ML-PBEsol+SOC gives SrIr4Ga6 [P-6m2] a room-temperature resistivity of 38.0 μΩ·cm.
ML-GGA-PBEsol predicts that K3Sn4Bi4 [C2/m] has a room-temperature resistivity of 141 μΩ·cm.
ML-r²SCAN gives Na3In2 [I213] a room-temperature resistivity of 48 μΩ·cm.
ML-r²SCAN gives Zn13Al3 [Amm2] a room-temperature resistivity of 7.5 μΩ·cm.
ML-r²SCAN predicts that Ti₂PH₂ [#164] has a room-temperature resistivity of 19.1 μΩ·cm.
ML-r²SCAN gives Tm2MgGe2 [P4/mbm] a room-temperature resistivity of 32.2 μΩ·cm.
ML-GGA-PBEsol gives Te₂VS₄ [#12] a room-temperature resistivity of 111 μΩ·cm.
ML-PBEsol+SOC gives AcSn [#141] a room-temperature resistivity of 79 μΩ·cm.